Surrogate-model predictions

formula, space group, case, method, remark, result
wurtzite gallium nitride, P6₃mc, Te–Ta defect pair (TeN–TaGa), ML-hybrid DFT (HSE06), shallow levels aren't counted, trap level Et − Ev (+3/+2) 1.84 eV
orthorhombic hafnium oxide (HfO₂), Pca2₁, interstitial vanadium adjacent to substitutional Ni on the Hf site, estimated hybrid DFT (HSE06), shallow levels aren't counted, trap level Et − Ev (−3/−4) 5.47 eV
HfZrO4, Pc, "Ge on Zr's site next to P on Zr's site, an ordered alloy", ML-hybrid DFT (HSE06), shallow levels aren't counted, trap level Et − Ev (+2/+1) 0.68 eV
alpha-alumina, -, Mn–As defect pair (MnAl–AsAl), surrogate hybrid DFT (HSE06), shallow levels aren't counted, trap level Et − Ev (+1/0) 4.28 eV
β-Ga2O3, C2/m, Be on Ga's site next to interstitial Cu, surrogate hybrid DFT (HSE06), shallow levels aren't counted, trap level Et − Ev (+2/+1) 0.48 eV
diamond cubic Si, Fd-3m, Ag on Si's site next to C on Si's site, ML-predicted hybrid DFT (HSE06), shallow levels aren't counted, trap level Et − Ev (0/−1) 0.65 eV
α-quartz silica, P3₂21, Na–Cu defect pair (Naᵢ–Cuᵢ), ML-hybrid DFT (HSE06), shallow levels aren't counted, trap level Et − Ev (0/−2) 7.69 eV
cubic diamond (carbon), -, Fe–S defect pair (Feᵢ–S_{C}), surrogate hybrid DFT (HSE06), shallow levels aren't counted, trap level Et − Ev (0/−1) 4.6 eV
cubic aluminum arsenide, -, Ni–vacancy defect pair (Niᵢ–V_{Al}), estimated hybrid DFT (HSE06), shallow levels aren't counted, trap level Et − Ev (−2/−3) 1.84 eV
4H-SiC, P63mc, Au on C's site next to Se on Si's site, ML-estimated hybrid DFT (HSE06), shallow levels aren't counted, trap level Et − Ev (+2/+1) 0.46 eV
sinoite (disilicon dinitride oxide), -, P–Hf defect pair (PN–HfSi), ML-hybrid DFT (HSE06), shallow levels aren't counted, trap level Et − Ev (+4/+3) 0.18 eV
α-quartz germanium dioxide, P3₁21, Ni–Cd defect pair (NiGe–CdGe), ML-predicted hybrid DFT (HSE06), shallow levels aren't counted, trap level Et − Ev (−2/−3) 4.2 eV